# Values estimated by a neural network for known or invented materials (not calculations)

1. NaAs (P21/c): ML-r2SCAN+rVV10 energy separation between the two highest valence bands 0.005 eV
2. F6PtSn (C2/m), at 300 K: ML-r2SCAN+rVV10 lattice thermal conductivity 2.53 W/m·K